formula  symmetry  system  method  remark  result
RaSrF4  Cmc2_1  -  ML-r2SCAN+rVV10  -  static relative permittivity 9
Co2As2O7  C2/m  (11-1) surface plane  ML-r2SCAN+U+rVV10  -  valence band maximum below the vacuum level 7.2 eV
Na8Li4Bi4Br21Cl3  P1  -  ML-HSE  -  predicted band-gap energy 3.8 eV
monolayer ZrSe2 on ZrSiTe  -  -  ML-r2SCAN+rVV10 with HSE06 band edges  this method failed a lab check  Schottky barrier Φ_n 0.3 eV